Estimated by a model fitted to DFT

With estimated r²SCAN+rVV10, we obtain for orthorhombic ScGe2(010) deposited on monoclinic ZrSe3(001) (remark: this method failed a lab check: work of separation) an interface separation energy of 1.9 J/m^2.

Calculations on Ru(0001) on an Al-terminated Ti2AlC(0001) (211 MAX structure) substrate with estimated r²SCAN+rVV10 (remark: this method has passed no lab check, and failed one on pairs that react) yield a work of interfacial separation per unit area of 4.6 J/m^2.

Calculations on orthorhombic CaZrO3(001) deposited on orthorhombic SrZrO3(001) with estimated r²SCAN+rVV10 yield an interface separation energy of 3.1 J/m^2.

With estimated r²SCAN+rVV10, we obtain for cubic Mo3Ga(100) deposited on tetragonal TaMoN(001) an interface separation energy of 2.3 J/m^2.

Calculations on trigonal IrGe4(0001) deposited on trigonal SrMg2N2(0001) with estimated r²SCAN+rVV10 (remark: this method failed a lab check: work of separation) yield an interface separation energy of 1.8 J/m^2.

Calculations on TaN(11-20) (P-62m) deposited on rhombohedral CuRhO2(01-12) with estimated r²SCAN+rVV10 (remark: this method failed a lab check: work of separation) yield an interface separation energy of 2.5 J/m^2.

With estimated r²SCAN+rVV10, we obtain for rhombohedral Fe2O3(0001) deposited on cubic SrCl2(111) an interface separation energy of 0.8 J/m^2.

With estimated r²SCAN+rVV10, we obtain for rhombohedral MgTiO3(0001) deposited on cubic MgS(100) an interface separation energy of 0.6 J/m^2.

With estimated r²SCAN+rVV10, we obtain for Pnma GaO2H(100) on P63/m Si3N4(11-20) an interface separation energy of 1.3 J/m^2.

With estimated r²SCAN+rVV10, we obtain for Fm-3m Rh2P(111) on Pm-3m TmIn3(100) an interface separation energy of 2.8 J/m^2.

With estimated r²SCAN+rVV10, we obtain for tetragonal Zr2Si(211) deposited on trigonal La2O2S(0001) (remark: this method failed a lab check: work of separation) an interface separation energy of 1.5 J/m^2.

Calculations on Pnma Cr3C(010) on P-31m PbSb2O6(11-20) with estimated r²SCAN+rVV10 (remark: this method failed a lab check: work of separation) yield an interface separation energy of 4.1 J/m^2.

Calculations on Pm-3m ErMg(111) on Pm-3n V3Si(110) with estimated r²SCAN+rVV10 yield an interface separation energy of 3.3 J/m^2.

Calculations on Fm-3m Ag(110) on Fm-3m KBr(100) with estimated r²SCAN+rVV10 (remark: this method failed a lab check: work of separation) yield an interface separation energy of 0.4 J/m^2.

With estimated r²SCAN+rVV10, we obtain for hexagonal GaS(0001) deposited on cubic SrO(100) an interface separation energy of 0.3 J/m^2.

Calculations on cubic Au(110) deposited on tetragonal NbAs(001) with estimated r²SCAN+rVV10 yield an interface separation energy of 3.4 J/m^2.

With estimated r²SCAN+rVV10, we obtain for cubic Rh(111) deposited on hexagonal Ti(0001) an interface separation energy of 6.2 J/m^2.

Calculations on cubic Ca(110) deposited on cubic LaMg2(110) with estimated r²SCAN+rVV10 yield an interface separation energy of 1.3 J/m^2.

Calculations on hexagonal TaGe2(10-11) deposited on orthorhombic ZrO2(100) with estimated r²SCAN+rVV10 (remark: this method failed a lab check: work of separation) yield an interface separation energy of 1.3 J/m^2.

With estimated r²SCAN+rVV10, we obtain for Sc(0001) on a Ti2N(101) (anti-rutile structure) substrate (remark: this method has passed no lab check, and failed one on pairs that react) a work of interfacial separation per unit area of 3 J/m^2.

Calculations on TiSi2(010) (Fddd) deposited on cubic CuI(110) with estimated r²SCAN+rVV10 (remark: this method failed a lab check: work of separation) yield an interface separation energy of 1.1 J/m^2.

Calculations on Fm-3m Pt(111) on R-3c GaF3(10-14) with estimated r²SCAN+rVV10 (remark: this method failed a lab check: work of separation) yield an interface separation energy of 0.6 J/m^2.

Calculations on hexagonal ScB2(11-20) deposited on tetragonal TiSb2(101) with estimated r²SCAN+rVV10 yield an interface separation energy of 2.3 J/m^2.

With estimated r²SCAN+rVV10, we obtain for Cmcm TaB(010) on Fm-3m HgF2(111) (remark: this method failed a lab check: work of separation) an interface separation energy of 4.1 J/m^2.

Calculations on hexagonal Nb4AlC3(0001) deposited on orthorhombic Ru2Si(100) with estimated r²SCAN+rVV10 yield an interface separation energy of 5.2 J/m^2.

With estimated r²SCAN+rVV10, we obtain for tetragonal BAsO4(100) deposited on SiC(100) (F-43m) an interface separation energy of 2.2 J/m^2.

With estimated r²SCAN+rVV10, we obtain for hexagonal YCu5(10-10) deposited on trigonal PtSe2(0001) an interface separation energy of 1.8 J/m^2.

Calculations on hexagonal Li3As(0001) deposited on rhombohedral Al4C3(0001) with estimated r²SCAN+rVV10 yield an interface separation energy of 0.7 J/m^2.

Calculations on monoclinic MoTe2(001) deposited on monoclinic LuNbO4(22-1) with estimated r²SCAN+rVV10 (remark: this method failed a lab check: work of separation) yield an interface separation energy of 0.4 J/m^2.

Calculations on cubic Li(100) deposited on orthorhombic CoB(210) with estimated r²SCAN+rVV10 yield an interface separation energy of 2.5 J/m^2.

Calculations on monoclinic TaSe3(001) deposited on cubic ScPt3(100) with estimated r²SCAN+rVV10 yield an interface separation energy of 2 J/m^2.

With estimated r²SCAN+rVV10, we obtain for Pm-3m YPt3(100) on I4/mcm Mo2B(001) an interface separation energy of 5.7 J/m^2.